Machine-learning estimates, not calculations

Within surrogate HSE06, interstitial vanadium diffusion in 3C-silicon carbide (q=0) is found to have a migration barrier of 2.34 eV.